Estimated by a model fitted to DFT

Q: What does ML-estimated HSE06 give for interstitial O atoms, q = +2 in 4H-SiC?
A: The activation energy for migration is 3.17 eV.